{"compound": "Ta in Al at 450 K", "method": "ML-r2SCAN", "grain boundary segregation free energy [eV]": -0.32}
{"compound": "orthorhombic Li2PdO2(001) on cubic Xe(111)", "method": "ML-r2SCAN+rVV10", "remark": "this method failed a lab check", "work of separation [J m⁻²]": 0.21}
{"compound": "TaNbO5", "space_group": "Pnma", "system": "(201) surface plane", "method": "ML-r2SCAN", "VBM depth below vacuum [eV]": 7.71}
{"compound": "amorphous Sm0.8Er0.2O1.5 on monolayer WSe2", "method": "ML-r2SCAN with hybrid band edges", "remark": "a learned potential made the glass; this method failed a lab check; 4f levels left out", "electron barrier height [eV]": 2.57}
{"compound": "interface between LaCo5 and c-BN(001)", "method": "ML-r2SCAN with HSE06 band edges", "remark": "this method failed a lab check", "n-type Schottky barrier [eV]": 3.66}
{"compound": "NdDyB2O6", "space_group": "Pbca", "method": "ML-HSE06", "electronic dielectric constant": 3.26}
{"compound": "monolayer SnO on As(0001)", "method": "ML-r2SCAN+rVV10", "work of adhesion W_adh for rigid separation [J m⁻²]": 0.22}
{"compound": "Ba5Cu3", "space_group": "P4/mmm", "system": "(100) surface", "method": "ML-r2SCAN", "work function [eV]": 2.54}
{"compound": "Ba(N3)2 (barium azide)", "space_group": "P2_1/m", "system": "C incorporated on the N sublattice (CN)", "method": "ML-r2SCAN with HSE06 band edges", "remark": "further charges may be stable", "ε(0/-) − Ev [eV]": 1.80}
{"compound": "NaLaO2 (sodium lanthanum oxide)", "space_group": "Pna2_1", "method": "ML-r2SCAN+rVV10", "κL (avg., isotopically pure, 300 K, r2SCAN-BTE) [W/m·K]": 4.5}
{"compound": "LiDyP4O12 (lithium dysprosium tetraphosphate)", "space_group": "C2/c", "system": "(001) surface plane", "method": "ML-r2SCAN", "remark": "4f levels left out", "VBM depth below vacuum [eV]": 7.83}
{"compound": "TiRhSn", "space_group": "P-62m", "system": "(21-31) surface plane", "method": "ML-r2SCAN", "work function [eV]": 4.29}
{"compound": "La2Sc4Zn5PdPt4", "space_group": "P3", "method": "ML-r2SCAN", "formation energy per atom [eV per atom]": -0.88}
{"compound": "BiCdO2Br", "space_group": "Amm2", "system": "(102) surface plane", "method": "ML-r2SCAN", "VBM depth below vacuum [eV]": 6.22}
{"compound": "KTaO3/BaZrxSn1−xO3 (x = 0.75) on KNbO3(001)", "method": "an ML model of a dielectric-dependent hybrid + spin-orbit coupling", "remark": "this method failed a lab check", "valence-band offset (KTaO3 minus BaZr0.75Sn0.25O3) [eV]": 0.15}
{"compound": "Zn (zinc)", "space_group": "C2/m", "system": "dilute Hf dopant", "method": "ML-r2SCAN+rVV10", "heat of solution with respect to the pure elemental solute [eV]": -0.08}
{"compound": "Nb2V2Bi6O19", "space_group": "C222_1", "method": "ML-r2SCAN+rVV10", "bulk modulus B0 [GPa]": 78}
{"compound": "Fe3Ge2", "space_group": "Pnma", "system": "(210) surface plane", "method": "ML-RPBE", "RPBE adsorption energy of S [eV]": -1.50}
{"compound": "Rh2GeS5", "space_group": "C2", "system": "(201) surface plane", "method": "ML-r2SCAN+rVV10", "VBM depth below vacuum [eV]": 5.61}
{"compound": "amorphous In79Sn10Al6Mg5 oxide", "method": "ML-r2SCAN", "remark": "a learned potential made the glass", "static relative permittivity": 15.5}
{"compound": "Hg0.1875Cd0.8125Se/GaP on InP(001)", "method": "ML-HSE06 + spin-orbit coupling", "remark": "this method failed a lab check", "valence-band offset (Hg0.1875Cd0.8125Se minus GaP) [eV]": -0.41}
{"compound": "FeRhIr2", "space_group": "I4/mmm", "system": "(100) surface plane", "method": "ML-r2SCAN", "surface formation energy [J m⁻²]": 2.68}
{"compound": "Ir3Nb/a-Al2O3", "method": "ML-r2SCAN", "remark": "a learned potential made the glass; this method failed a lab check", "Φm,eff [eV]": 4.64}
{"compound": "LaGaO3/BiAl0.25Sc0.75O3 on SrTiO3(001)", "method": "an ML model of a dielectric-dependent hybrid + spin-orbit coupling", "remark": "this method failed a lab check", "conduction-band offset (BiAl0.25Sc0.75O3 minus LaGaO3) [eV]": -1.28}
{"compound": "Sr3PbN", "space_group": "Pm-3m", "system": "(110) surface plane", "method": "ML-r2SCAN", "work function [eV]": 2.22}
{"compound": "In0.625Ga0.375As0.0625P0.9375/GaAs on AlAs(001)", "method": "ML-HSE06 + spin-orbit coupling", "remark": "this method failed a lab check", "conduction-band offset (GaAs minus In0.625Ga0.375As0.0625P0.9375) [eV]": -0.01}
{"compound": "TiTa4B10", "space_group": "Cmmm", "method": "ML-r2SCAN", "bulk modulus B0 [GPa]": 308}
{"compound": "MgSe/InxGa1−xSb (x = 0.75) on InP(001)", "method": "ML-HSE06 + spin-orbit coupling", "remark": "this method failed a lab check", "conduction-band offset (In0.75Ga0.25Sb minus MgSe) [eV]": -0.53}
{"compound": "Ag2TeO4 (silver tellurate)", "space_group": "Fd-3m", "system": "(111) surface plane", "method": "an ML model of the study of adsorption in HSE06 (starting from r2SCAN's structures)", "DFT-HSE06 adsorption energy of atomic hydrogen [eV]": -0.97}
{"compound": "LiMg2InSe4", "space_group": "I-42m", "system": "Zr incorporated on the Mg sublattice (ZrMg)", "method": "ML-DD-RSH-CAM", "remark": "further charges may be stable", "ε(+/0) − Ev [eV]": 3.09}
{"compound": "SrHg2O2Cl2", "space_group": "P21/c", "system": "Li on Hg's site", "method": "ML-r2SCAN with HSE06 band edges", "remark": "further charges may be stable", "ε(0/-) − Ev [eV]": 1.27}
{"compound": "KCa7ZnPtO13", "space_group": "P-1", "method": "ML-r2SCAN", "electron effective mass m* [m_e]": 14.7}